According to ML-r2SCAN+rVV10 with HSE06 band edges, orthorhombic Ca3GeO(001) with an orthorhombic BaPd(010) overlayer (remark: this method failed a lab check) has an electron injection barrier of 0.6 eV. At the ML-r2SCAN+rVV10 with HSE06 band edges level, trigonal La2O3(0001) with a rhombohedral Bi3Se4(0001) overlayer (remark: this method failed a lab check) shows an electron injection barrier of 3.6 eV.